ML-r²SCAN gives Hf7O16W (space group No. 225) (at 300 K) an isotopically pure lattice thermal conductivity of 5 W/(m K). ML-r2SCAN+rVV10 gives AlSbSe4 (space group I222) (at 300 K) an isotopically pure lattice thermal conductivity of 2.1 W/(m K). ML-r²SCAN gives As5MgYZn5 (space group No. 73) (temperature: 300) a mean lattice thermal conductivity with one isotope of each element at 300 K by the Boltzmann equation in r2SCAN of 1.4 W/(m K). ML-r²SCAN gives KHTiO3 (space group P-1) (at 300 K) an isotopically pure lattice thermal conductivity of 2.4 W/(m K). ML-r²SCAN gives Na3O2PS2 (space group No. 61) a mean lattice thermal conductivity with one isotope of each element at 300 K by the Boltzmann equation in r2SCAN of 1.0 W/(m K). ML-r²SCAN gives Dy2Gd2O8Sr (space group No. 15) a mean lattice thermal conductivity with one isotope of each element at 300 K by the Boltzmann equation in r2SCAN of 4 W/(m K). ML-r²SCAN gives LiYZr2N4 (space group R-3m) (temperature: 300) a mean lattice thermal conductivity with one isotope of each element at 300 K by the Boltzmann equation in r2SCAN of 7 W/(m K). ML-r²SCAN predicts that IrKSe2 (space group No. 164) (at 300 K) has an isotopically pure lattice thermal conductivity of 8 W/(m K). ML-r²SCAN predicts that Ga2Sn2O5 (space group Ccc2) (at 300 K) has an isotopically pure lattice thermal conductivity of 4 W/(m K). ML-r²SCAN predicts that BaLa2O4 (space group No. 156) has a mean lattice thermal conductivity with one isotope of each element at 300 K by the Boltzmann equation in r2SCAN of 2.5 W/(m K). ML-r²SCAN predicts that Au2InBS4 (space group I-4) has a mean lattice thermal conductivity with one isotope of each element at 300 K by the Boltzmann equation in r2SCAN of 0.5 W/(m K). ML-r2SCAN+rVV10 predicts that Al3Ba3P5 (space group No. 167) (temperature: 300) has a mean lattice thermal conductivity with one isotope of each element at 300 K by the Boltzmann equation in r2SCAN of 1.5 W/(m K). ML-r2SCAN+rVV10 predicts that Cd3STe2 (space group No. 9) (at 300 K) has an isotopically pure lattice thermal conductivity of 3 W/(m K). ML-r2SCAN+rVV10 gives Rb2CaYbBi2 (space group P-4m2) (at 300 K) an isotopically pure lattice thermal conductivity of 1.3 W/(m K). ML-r2SCAN+rVV10 predicts that BiCuTe2 (space group No. 62) (temperature: 300) has a mean lattice thermal conductivity with one isotope of each element at 300 K by the Boltzmann equation in r2SCAN of 1.2 W/(m K). ML-r2SCAN+U gives CoZnVF6 (space group P-31c) (at 300 K) an isotopically pure lattice thermal conductivity of 5 W/(m K).